A fitted model's guesses for materials that may not exist

With ML-DFT (r2SCAN), we obtain for Ba9Ga12As8Ir3Pd8C6 [P-6m2] a unscreened plasma energy of free electrons of 2.49 eV.

Calculations on Ni$_3$Hg$_2$Bi$_7$Os$_7$O$_{36}$ [P2$_1$] with ML-r²SCAN+U and HSE06 yield a largest harvesting figure of 1.69 GPa.